Surrogate-model predictions

Task: estimate the estimated r2SCAN+rVV10 result for Fd-3m YNi2(100) on Fm-3m BaTe(100) (remark: this method failed a lab check: work of separation).
Answer: work per unit area to separate the interface into two free surfaces 1.3 J m⁻²

Q: What does estimated r2SCAN+rVV10 give for GaSe(0001) (P6_3/mmc) covered by Li(110) (Im-3m) (remark: this method failed a lab check: work of separation)?
A: The work per unit area to separate the interface into two free surfaces is 0.8 J m⁻².